Q: What does ML-DFT-r2SCAN give for K11Pt4(HSO3)4(SO3)4Br2Cl7 (P1, triclinic)?
A: The energy of formation is -1.5 eV per atom.

Task: estimate the ML-r2SCAN+rVV10 with HSE06 band edges result for Re(0001) on NaCl(110) (rock salt structure).
Answer: electron barrier 2.5 eV

Q: What does ML-DFT-r2SCAN give for the LaGe/AlSb(110) metal-semiconductor junction?
A: The interface energy is -0.1 J/m².

Q: What does ML-r2SCAN+rVV10 give for the ε-TaN-structured TaN(11−20)–AgMg(110) interface (remark: this method failed a lab check)?
A: The work of separation is 1.6 J/m².

Q: What does ML-r2SCAN+rVV10 with HSE06 band edges give for the Ni2Si(001)/NiO(100) contact (remark: this method failed a lab check)?
A: The electron barrier is 2.4 eV.

Task: estimate the ML-DFT-HSE06 result for VO2Cl (Cc, monoclinic).
Answer: electronic permittivity 4.5

Q: What does ML-r2SCAN+rVV10 give for Ga(010) on ScPO4(100) (zircon structure) (remark: this method failed a lab check)?
A: The work of separation is 0.5 J/m².

Task: estimate the ML-r2SCAN+U result for MgZnSn2O6 (R-3, rhombohedral).
Answer: shear modulus 67 GPa

Task: estimate the ML-TASK result for O8GeSe6 (P21212, orthorhombic).
Answer: predicted band gap 2.5 eV

Task: estimate the ML-r2SCAN+rVV10 result for a-ZrO2-Al2O3-TiO2 (26.7 mol% TiO2 and 21.2 mol% Al2O3, balance ZrO2) (remark: a learned potential made the glass).
Answer: density 4.5 g/cm³

Task: estimate the ML-r2SCAN with HSE06 band edges result for CuGa2 on InP(110) (remark: this method failed a lab check).
Answer: electron barrier 0.4 eV

Q: What does ML-DFT-r2SCAN give for La3MnPd12 (P4/mmm, tetragonal)?
A: The predicted band gap is 0.0 eV.

Q: What does ML-DFT-r2SCAN give for a (100) slab of PtTeSe (P213, cubic)?
A: The surface energy is 0.3 J/m².

Task: estimate the ML-DFT-r2SCAN result for a dilute Al solute in Y (Im-3m).
Answer: heat of solution from its element -0.7 eV

Task: estimate the ML-DFT-HSE06 result for Ba3Zn4Cd4Se3O8 (I-4m2).
Answer: predicted band gap 1.9 eV

Task: estimate the ML-optB86b-vdW result for the (001) surface of YSnTe (P4/nmm).
Answer: work function 5.1 eV

Task: estimate the ML-DFT-r2SCAN result for a (114) slab of ScPt5Al2 (I4/mmm, tetragonal).
Answer: work function 4.9 eV

Q: What does ML-DFT-HSE06 give for CoSn3S6 (P6322, hexagonal)?
A: The predicted band gap is 0.0 eV.

Task: estimate the ML-r2SCAN+U result for a neutral Mn monovacancy (V_Mn) in MgMnF4 (C2/c, monoclinic) (Mn-rich limit).
Answer: defect formation energy 5.6 eV

Task: estimate the ML-DFT-r2SCAN result for BaBeBiTe4 (Pccm, orthorhombic).
Answer: energy of formation -0.8 eV per atom

Task: estimate the ML-r2SCAN+rVV10 result for K2CaCdAs2 (P-4m2).
Answer: hole mass 1.3 m_e

Task: estimate the ML-r2SCAN+U result for LiLa4Zn3O12 (P-1, triclinic).
Answer: predicted band gap 0.0 eV

Task: estimate the ML-DFT-r2SCAN result for a (110) slab of Y2CuZn (Fm-3m, cubic).
Answer: surface energy 1.1 J/m²

Q: What does ML-DFT-r2SCAN give for a (0001) slab of K2Zr(BO3)2 (R-3m, rhombohedral)?
A: The ionization potential is 3.9 eV.